Surrogate-model predictions for real and hypothetical materials (not first-principles results):

When Ba₂ZnHf₂O₇ (No. 139) is calculated with ML-r2SCAN, the shear wave velocity is 3.10 km s⁻¹.